Rough figures, taken from calculations and perturbed at random

Within approximate HSE06, a vacancy of Ga next to interstitial F in wurtzite GaN (remark: v_Ga–F_i can rearrange into a lower defect) is found to have a -1/-2 ionization level above the VBM of 1.49 eV. The Be_Ga-Zn_Ga pair in beta-Ga2O3 in C2/m was studied in approximate HSE06, where its position of the -1/-2 level above the VBM equals 2.23 eV. Within approximate HSE06, an empty C lattice site next to the V_C defect in C in Fd-3m is found to have a transition level above valence band (+1/0) of 0.84 eV. Within approximate HSE06, a vacancy on the O site beside Lu at a Hf site in baddeleyite-type HfO2 is found to have a E(+1/0) − E_VBM of 3.67 eV. Within approximate HSE06, one Sr atom in place of a host Zr atom and the C_O substitutional defect side by side in monoclinic ZrO2 (remark: C_O–Sr_Zr(+4) is lower with its parts further apart; the host may rearrange around C_O–Sr_Zr(+4); C_O–Sr_Zr(+4) may not be converged) is found to have a transition level for +4/+2 relative to the VBM of 3.25 eV. Within approximate HSE06, the first-neighbour pair formed by a single O interstitial and the S-on-Ge substitution in diamond-cubic Ge is found to have a +2/+1 charge-state transition energy above the VBM of 0.28 eV. Within approximate HSE06, Ga on Si's site next to S on O's site in α-quartz SiO2 is found to have a transition level above valence band (+1/0) of 2.27 eV. Within approximate HSE06, a missing oxygen atom beside a carbon atom occupying an oxygen site in Hf0.5Zr0.5O2 in hafnia's polar orthorhombic form, with Hf and Zr in alternate (001) planes (remark: the host may rearrange around C_O–v_O(+6); C_O–v_O(+6) may not be converged) is found to have a +6/+3 level relative to the VBM of 2.66 eV. Within approximate HSE06, Be on Al's site next to Li on Al's site in wurtzite AlN is found to have a ε(-2/-3) referenced to the valence band edge of 3.22 eV. Within approximate HSE06, lanthanum at an aluminum site beside germanium replacing an aluminum atom in α-Al2O3 is found to have a +3/+2 thermodynamic level (from VBM) of 0.17 eV. A H atom at an interstitial site beside a missing Zr atom in zircon-type ZrSiO4 was studied in approximate HSE06, where its E(-1/-3) − E_VBM equals 1.58 eV. Within approximate HSE06, C substituting for S in bulk 2H-MoS2 is found to have a 0/-1 level relative to the VBM of 0.44 eV. Within approximate HSE06, C substituting for N next to a H_i interstitial in β-Si3N4 is found to have a +2/0 ionization level above the VBM of 0.2 eV. Within approximate HSE06, Ag in place of one Si atom in silicon is found to have a 0/-1 level, VBM-referenced of 0.43 eV. The Si-on-Al substitution as a nearest neighbour of Sr at a site normally held by La in rhombohedral LaAlO3 was studied in approximate HSE06, where its transition level above valence band (+1/0) equals -0.35 eV. Within approximate HSE06, a vacancy left by a missing As atom paired with Si occupying one Ga site at nearest-neighbour distance in zinc-blende GaAs in F-43m (remark: Si_Ga–v_As(-1) can rearrange into a lower defect; Si_Ga–v_As(-2) can rearrange into a lower defect; Si_Ga–v_As can rearrange into a lower defect; at or just beyond a band edge in HSE06) is found to have a -1/-2 thermodynamic level (from VBM) of 1.12 eV. A N atom occupying an O site paired with a Sn vacancy in litharge-type SnO was studied in approximate HSE06, where its ε(-1/-3) − E_V equals -0.01 eV. Mg on the B sublattice next to one C atom in place of a host N atom in BN in F-43m was studied in approximate HSE06, where its -1/-2 level, VBM-referenced equals 4.15 eV. As on Si's site next to Cl on C's site in 4H-SiC was studied in approximate HSE06, where its transition level above valence band (+1/0) equals 3.04 eV. The first-neighbour pair formed by Sn occupying one Zn site and Mg occupying one Zn site in wurtzite ZnO was studied in approximate HSE06 (remark: at or just beyond a band edge in HSE06), where its transition level above valence band (+1/0) equals 2.64 eV. Within approximate HSE06, Si on the Hf sublattice as a nearest neighbour of the V_Hf defect in hafnon, HfSiO4 (remark: the host may rearrange around Si_Hf–v_Hf(+1)) is found to have a transition level above valence band (+1/0) of 0.58 eV. A vacancy on the In site beside an Al_Ga substitution in InGaZnO4 in P2/m (an ordered alloy) was studied in approximate HSE06 (remark: the host may rearrange around Al_Ga–v_In(0); Al_Ga–v_In(-2) can rearrange into a lower defect; Al_Ga–v_In can rearrange into a lower defect), where its thermodynamic charge transition level (0/-2) from the valence band equals 1.35 eV. Within approximate HSE06, As on Ge's site next to Ga on Ge's site in rutile GeO2 in P42/mnm (remark: at or just beyond a band edge in HSE06) is found to have a ε(0/-2) referenced to the valence band edge of 4.29 eV. Substitutional S on the P site immediately neighbouring the Te-on-P substitution in zinc-blende GaP in F-43m was studied in approximate HSE06 (remark: the host may rearrange around S_P–Te_P(0)), where its E(+2/0) − E_VBM equals 1.97 eV.